Rough figures, taken from calculations and perturbed at random

litharge-type SnO, 1NN complex of the V_Sn defect with the Sn vacancy / approximate HSE06 (remark: the host may rearrange around v_Sn–v_Sn(-2)) / energy gain upon v_Sn(-2) + v_Sn(-2) + 2 h⁺ → v_Sn–v_Sn(-2) -0.18 eV
cuprite (Cu2O), substitutional Na on the Cu sublattice next to Zn on the Cu site / approximate HSE06 / binding energy for E_F pinned at the conduction band's bottom 0.68 eV
rock-salt MgO, substitutional Ti on the Mg site and a single Sc atom replacing Mg on neighbouring sites / approximate HSE06 / energy released by the reaction Sc_Mg(+1) + Ti_Mg(+1) → Sc_Mg–Ti_Mg(+2) -0.57 eV
monoclinic HfO2, vacancy of O next to a vacancy of O / approximate HSE06 / -1/-2 level, VBM-referenced 5.25 eV